compound  space group  theory  modulus of rigidity [GPa]
SnGeTeSe  R3m  ML-r2SCAN+rVV10  21.1
RuNiAs6  C2/m  ML-r²SCAN  80
lithium orthoniobate  C2/m  ML-r²SCAN  61
Ni2Sb  P4/nmm  ML-r²SCAN  42.6